Formula; Theory; Remark; Hole barrier from the first layer into the second [eV]
GaAs0.1875P0.8125/InAs0.25P0.75 heterojunction, strained to GaAs (001); ML-HSE06 + SOC; this method failed a lab check; -0.13